Surrogate-model predictions

wurtzite AlN [P63mc], nearest-neighbor pair of a Li_Al substitution and arsenic at an aluminum site; estimated HSE06; binding energy evaluated at the valence band's top: 0.09 eV
CaF2, 0 state of Ge in interstitial configuration, fluorite-type; ML-r2SCAN; migration barrier: 0.76 eV
Si2N2O [Cmc21], complex of tellurium in place of one nitrogen atom and zinc on the silicon site; estimated HSE06 (remark: shallow levels aren't counted); E(+2/+1) − E_VBM: 0.66 eV
θ-Al2O3 [C2/m], complex of a Ge atom occupying an Al site and S in place of one O atom; ML-HSE06 (remark: shallow levels aren't counted); +1/-1 thermodynamic level (from VBM): 5.07 eV
alpha-SnO [P4/nmm], Fe_Sn-Mn_i complex; estimated HSE06; binding energy (positive if they attract) (between neutral defects): 0.53 eV
3C-SiC, interstitially diffusing Mo with charge +2; ML-r2SCAN; migration enthalpy: 2.58 eV
rock-salt MgO, In at a Mg site next to Se on the O site; ML-HSE06; charge-conserving binding energy for In_Mg(0) + Se_O(0) → In_Mg–Se_O(0): 0.27 eV
β-Si3N4, P on N's site next to interstitial Fe; ML-HSE06 (remark: shallow levels aren't counted); 0/-1 level relative to the VBM: 5.02 eV
bulk hexagonal BN, C_N-Y_B pair; surrogate HSE06 (remark: shallow levels aren't counted); +2/+1 level relative to the VBM: 0.29 eV
monoclinic Ga2O3, one K atom in an interstitial position paired with a single Ni interstitial at nearest-neighbour distance; ML-HSE06; binding energy of the pair in charge state +2: -0.33 eV
polar orthorhombic HfO2 [Pca21], complex of nitrogen in place of one oxygen atom and an extra, interstitial iron atom; ML-HSE06; energy lowering upon pairing, N_O(-1) + Fe_i(-2) → N_O–Fe_i(-3): 0.01 eV
cubic In2O3, complex of Lu substituting for In and a Se atom occupying an O site; surrogate HSE06 (remark: shallow levels aren't counted); transition level for +4/+2 relative to the VBM: 0.75 eV
wurtzite BeO [P63mc], Li substituting for Be paired with a Si atom occupying a Be site; estimated HSE06 (remark: shallow levels aren't counted); -1/-3 thermodynamic level (from VBM): 8.92 eV
α-quartz SiO2, F_i-K_i complex; estimated HSE06; binding energy associated with F_i(-1) + K_i(-1) → F_i–K_i(-2): -0.13 eV
cubic BAs [F-43m], tungsten substituting for boron next to a zirconium atom occupying a boron site; ML-predicted HSE06 (remark: shallow levels aren't counted); +2/+1 level, VBM-referenced: 0.99 eV
monoclinic ZrO2 [P21/c], S_O substitution beside a Lu_Zr substitution; surrogate HSE06; binding energy for all-neutral constituents: 1.39 eV
zinc-blende AlAs, N_i [+2]; estimated r2SCAN; hopping barrier for long-range diffusion: 1.66 eV
alpha-Ge, one Ga atom in place of a host Ge atom paired with Re on the Ge sublattice at nearest-neighbour distance; surrogate HSE06; Fermi-level-dependent binding energy at the conduction band's bottom: 0.52 eV
A-La2O3, Ag atom occupying a La site next to an extra, interstitial H atom; ML-HSE06; binding energy (positive if they attract) (Fermi level at mid-gap): 0.88 eV
zinc-blende GaAs, 1NN complex of one F atom in an interstitial position with an extra Cu atom between lattice sites; estimated HSE06; energy released by the reaction Cu_i(+1) + F_i(-1) → Cu_i–F_i(0): 0.56 eV
crystalline InGaZnO4, with Ga and Zn ordered in rows, B_i with charge +1; surrogate r2SCAN; rate-limiting migration barrier: 1.28 eV
wurtzite ZnO, Ti_Zn with a neighbouring V_Zn, q = -1; ML-predicted HSE06; migration barrier: 1.43 eV
C [Fd-3m], Ag_C–V_C pair [+2], diamond-cubic; surrogate HSE06; diffusion barrier: 7.84 eV
hafnon (HfSiO4), complex of carbon on the hafnium site and a Ti_Si substitution; ML-estimated HSE06 (remark: shallow levels aren't counted); +2/+1 level below the conduction band minimum: 6.79 eV